A fitted model's guesses for known or invented materials.

[ML-r2SCAN meta-GGA] Cs2Se2O7 (space group P21): static dielectric constant ε0 = 5.89
[ML-r²SCAN and r²SCAN+rVV10] Cs2SiCl6 (space group Cc): static dielectric constant ε0 = 4.94
[ML-r²SCAN and r²SCAN+rVV10] monoclinic Mn₂CdTe₃ (space group Cc): static dielectric constant ε0 = 9.2
[ML-r2SCAN meta-GGA] Sr2AgO2F (space group R-3m): static dielectric constant ε0 = 7.9
[ML-r2SCAN meta-GGA] orthorhombic SrScCuSe₂S (space group Cmcm): static dielectric constant ε0 = 18.1
[ML-r²SCAN and r²SCAN+rVV10] tetragonal Li₂MgSe₂ (space group P4₂/nmc): static dielectric constant ε0 = 7.4
[ML-r2SCAN meta-GGA] monoclinic Ca₄HoO(BO₃)₃ (space group Cm): static dielectric constant ε0 = 10.3
[ML-r2SCAN meta-GGA] Rb3VAg3Bi3S10 (space group R-3m): static dielectric constant ε0 = 56.7
[ML-r²SCAN+U and HSE06] triclinic BaCrF₆ (space group P-1): static dielectric constant ε0 = 9.5
[ML-r2SCAN meta-GGA] CaHBr (space group P4/nmm): static dielectric constant ε0 = 8.7
[ML-r²SCAN+U and HSE06] triclinic V₂ZnTeSeO₁₀ (space group P-1): static dielectric constant ε0 = 14.9
[ML-r²SCAN+rVV10] monoclinic Li₂Ga₃AgBi₆Se₁₅ (space group P2₁/c): static dielectric constant ε0 = 43.3
[ML-r2SCAN meta-GGA] cubic Sr₆ThO₈ (space group Fm-3m): static dielectric constant ε0 = 14.6
[ML-r2SCAN meta-GGA] cubic Ga₁₂SiS₂₀ (space group I23): static dielectric constant ε0 = 9.3
[ML-r2SCAN meta-GGA] NaCd4Ga2B8O18Br3 (space group P42nm): static dielectric constant ε0 = 7.6
[ML-PBEsol+U] Gd2CaIrO6 (space group P21/c): static dielectric constant ε0 = 20.4